Machine-learning estimates, not calculations

formula & functional & remark & work of separation [J/m^2] \\
\hline
monoclinic Pt₃Si (110)/orthorhombic KO (111) stack & surrogate r2SCAN+rVV10 & this method failed a lab check: work of separation & 0.73 \\
cubic RuAl (100)/trigonal Co₂AlSi₂ (0001) stack & surrogate r2SCAN+rVV10 & - & 5.36 \\
Ni (001) deposited on CrB-type YSi (111) & surrogate r2SCAN+rVV10 & this method has passed no lab check, and failed one on pairs that react & 3.55 \\
rhombohedral RbSmO₂ (0001)/rhombohedral SbI₃ (0001) stack & surrogate r2SCAN+rVV10 & - & 0.33 \\